{"compound": "GeTa4O11", "space_group": "R32, rhombohedral", "method": "ML-r2SCAN", "hole effective mass mp* [m_0]": 4}